Fe3W(PMo4)6 [R3]
functional: ML-r2SCAN+U
rigidity modulus: 111 GPa

tetragonal MoN₅Y₃ [No. 140], Mn_Mo
functional: ML-HSE06 hybrid DFT
remark: further charges may be stable
(+/0) CTL above the VBM: 0.2 eV

monoclinic Ba₈Br₇HgLiP₂Sb₂ [No. 12]
functional: ML-r2SCAN+rVV10
hole mass: 1.7 m0

V4Cu3Rh6O21 [Fmmm], O migration by the vacancy mechanism, charge: 2, path: the easiest
functional: ML-r2SCAN+U on a learned potential's paths
migration barrier: 1.1 eV

monoclinic LiMg₂ScSe₄ [No. 10]
functional: ML-r2SCAN meta-GGA
hole mass: 0.7 m0

ZrO₂–Ti₃Pt interface
functional: ML-r2SCAN meta-GGA
remark: a learned potential made the glass; this method failed a lab check
effective workfunction Φ_eff: 3.8 eV

tetragonal C₄N₆Ni [No. 136]
functional: ML-r2SCAN meta-GGA
rigidity modulus: 14 GPa

orthorhombic Fe₃Ir₅SbY [No. 35]
functional: ML-r2SCAN meta-GGA
plasma frequency: 2.5 eV

Cu2PtS4 [Pbca], (011) surface, from the bulk band edges
functional: ML-r2SCAN meta-GGA
valence band maximum below the vacuum level: 5.5 eV

monoclinic BaO₈P₂Zn₂ [No. 14], Cl_O, in the growth that favours it most
functional: ML-r2SCAN with HSE06 band edges
remark: further charges may be stable
formation energy ΔEf with the Fermi level at the center of the bandgap: 1.4 eV

Sc18FeMo5O36 [P63/mmc]
functional: ML-r2SCAN+U
B0: 184 GPa

non-crystalline Lu₂₁.₆B₁₅.₁Ca₄.₁O₅₉.₂
functional: ML-r2SCAN+rVV10
remark: a learned potential made the glass
E: 94 GPa

orthorhombic CrLiO₄Pd [No. 74]
functional: ML-r2SCAN+U
B0: 134 GPa

hexagonal NPt₅Sb₃ [No. 193], (10-10) surface
functional: ML-RPBE
oxygen adsorption energy calculated with the RPBE functional: 1.5 eV

Ag(001)/CrB-type TaB(101)
functional: ML-r2SCAN+rVV10
remark: this method failed a lab check
work of separation: 2.5 J/m²

rhombohedral InMn₂Pd₄Sb [No. 166]
functional: ML-r2SCAN meta-GGA
heat of formation: -0.5 eV per atom